Predictions of a model fitted to DFT (not calculations).

Nb₄SnBa₆O₁₈ [No. 166], Y-for-Ba substitution (Y_Ba) | ML-hybrid DFT (HSE06) (remark: further charges may be stable) | transition level above valence band (+1/0) 4.06 eV
amorphous cobalt-yttrium-silver-boron alloy (46 at.% Co, 19 at.% Y, 18 at.% Ag and 17 at.% B) | ML-DFT (r2SCAN) (remark: a learned potential made the glass) | formation energy 0.02 eV/atom